ML-HSE06+SOC gives an AlP1−xSbx (x = 0.1875)/AlAs1−xPx (x = 0.125) heterostructure (substrate: GaAs(110)) (remark: this method failed a lab check) a barrier height for holes going from AlP0.8125Sb0.1875 to AlAs0.875P0.125 of 0.18 eV.
ML-HSE06+SOC gives a Zn0.875Cd0.125S0.375Se0.625/ZnSe heterostructure (substrate: GaAs(110)) (remark: this method failed a lab check) a barrier height for holes going from Zn0.875Cd0.125S0.375Se0.625 to ZnSe of -0.16 eV.
ML-HSE06+SOC gives Si0.40625Ge0.59375/Si on GaAs(001) (remark: this method failed a lab check) a barrier height for holes going from Si0.40625Ge0.59375 to Si of 0.32 eV.
ML-HSE06+SOC predicts that an In0.375Ga0.625As0.3125P0.6875/AlP1−xSbx (x = 0.3125) heterostructure (substrate: GaAs(001)) (remark: this method failed a lab check) has a barrier height for holes going from In0.375Ga0.625As0.3125P0.6875 to AlP0.6875Sb0.3125 of -0.11 eV.
ML-HSE06+SOC gives an InxAl1−xAs (x = 0.5)/InAs1−xPx (x = 0.875) heterostructure (substrate: InP(001)) (remark: this method failed a lab check) a barrier height for holes going from In0.5Al0.5As to InAs0.125P0.875 of 0.09 eV.
ML-HSE06+SOC predicts that In0.375Al0.125Ga0.5As/Zn0.4375Mg0.5625Se on Si0.90625Sn0.09375(001) (remark: this method failed a lab check) has a barrier height for holes going from In0.375Al0.125Ga0.5As to Zn0.4375Mg0.5625Se of 1.46 eV.
ML-HSE06+SOC gives a GaAs/AlxGa1−xP (x = 0.625) heterostructure (substrate: GaP(110)) (remark: this method failed a lab check) a barrier height for holes going from GaAs to Al0.625Ga0.375P of 1.15 eV.
ML-HSE06+SOC gives a GaAs1−xSbx (x = 0.8125)/Zn0.5Cd0.5S0.125Se0.4375Te0.4375 heterostructure (substrate: InAs(001)) (remark: this method failed a lab check) a barrier height for holes going from GaAs0.1875Sb0.8125 to Zn0.5Cd0.5S0.125Se0.4375Te0.4375 of 0.99 eV.
ML-HSE06+SOC gives a Si1−xGex (x = 0.21875)/MgS heterostructure (substrate: Ge(001)) (remark: this method failed a lab check) a barrier height for holes going from Si0.78125Ge0.21875 to MgS of 2.31 eV.
ML-HSE06+SOC predicts that InP0.875Sb0.125/In0.625Al0.375As on InAs(001) (remark: this method failed a lab check) has a barrier height for holes going from InP0.875Sb0.125 to In0.625Al0.375As of 0.02 eV.
ML-HSE06+SOC predicts that a GaAs1−xSbx (x = 0.5)/GaxAl1−xAs (x = 0.5) heterostructure (substrate: InP(110)) (remark: this method failed a lab check) has a barrier height for holes going from GaAs0.5Sb0.5 to Ga0.5Al0.5As of 0.54 eV.
ML-HSE06+SOC predicts that a ZnSe/AlAs heterostructure (substrate: GaAs(001)) (remark: this method failed a lab check) has a barrier height for holes going from ZnSe to AlAs of -0.45 eV.
ML-HSE06+SOC gives GaAs0.0625Sb0.9375/In0.875Al0.125As0.9375Sb0.0625 on InAs0.875P0.125(001) (remark: this method failed a lab check) a barrier height for holes going from GaAs0.0625Sb0.9375 to In0.875Al0.125As0.9375Sb0.0625 of 0.57 eV.
ML-HSE06+SOC predicts that an InxGa1−xAs (x = 0.5625)/In0.5Al0.25Ga0.25As0.5625Sb0.4375 heterostructure (substrate: InP(001)) (remark: this method failed a lab check) has a barrier height for holes going from In0.5625Ga0.4375As to In0.5Al0.25Ga0.25As0.5625Sb0.4375 of -0.38 eV.
ML-HSE06+SOC gives a CdxZn1−xO (x = 0.125)/MgxZn1−xO (x = 0.1875) heterostructure (substrate: ZnO(10−10)) (remark: this method failed a lab check) a barrier height for holes going from Cd0.125Zn0.875O to Mg0.1875Zn0.8125O of 0.20 eV.
ML-HSE06+SOC gives a Ge1−xSnx (x = 0.125)/AlAs heterostructure (substrate: GaAs(110)) (remark: this method failed a lab check) a barrier height for holes going from Ge0.875Sn0.125 to AlAs of 1.51 eV.
ML-HSE06+SOC predicts that an AlAs0.3125P0.5625Sb0.125/InxAl1−xP (x = 0.1875) heterostructure (substrate: AlAs0.3125P0.6875(001)) (remark: this method failed a lab check) has a barrier height for holes going from AlAs0.3125P0.5625Sb0.125 to In0.1875Al0.8125P of 0.57 eV.
ML-HSE06+SOC predicts that an In0.0625Ga0.9375As0.125Sb0.875/InxGa1−xAs (x = 0.9375) heterostructure (substrate: Ge(110)) (remark: this method failed a lab check) has a barrier height for holes going from In0.0625Ga0.9375As0.125Sb0.875 to In0.9375Ga0.0625As of 0.70 eV.
ML-HSE06+SOC predicts that an In0.125Al0.625Ga0.25N/AlN heterostructure (substrate: GaN(10−10)) (remark: this method failed a lab check) has a barrier height for holes going from In0.125Al0.625Ga0.25N to AlN of 0.33 eV.
ML-HSE06+SOC predicts that an InxGa1−xAs (x = 0.25)/In0.3125Al0.25Ga0.4375As heterostructure (substrate: Ge(110)) (remark: this method failed a lab check) has a barrier height for holes going from In0.25Ga0.75As to In0.3125Al0.25Ga0.4375As of 0.12 eV.
ML-HSE06+SOC predicts that an InxAl1−xAs (x = 0.5625)/AlxGa1−xP (x = 0.9375) heterostructure (substrate: In0.9375Ga0.0625P(110)) (remark: this method failed a lab check) has a barrier height for holes going from In0.5625Al0.4375As to Al0.9375Ga0.0625P of 0.47 eV.
ML-HSE06+SOC predicts that Si0.84375Ge0.15625/In0.3125Ga0.6875As0.3125P0.6875 on InP(001) (remark: this method failed a lab check) has a barrier height for holes going from Si0.84375Ge0.15625 to In0.3125Ga0.6875As0.3125P0.6875 of 0.22 eV.
ML-HSE06+SOC gives a GaAs1−xSbx (x = 0.625)/InP heterostructure (substrate: InP(110)) (remark: this method failed a lab check) a barrier height for holes going from GaAs0.375Sb0.625 to InP of 0.96 eV.
ML-HSE06+SOC predicts that an AlAs1−xSbx (x = 0.5)/AlAs heterostructure (substrate: AlAs0.1875Sb0.8125(001)) (remark: this method failed a lab check) has a barrier height for holes going from AlAs0.5Sb0.5 to AlAs of 0.24 eV.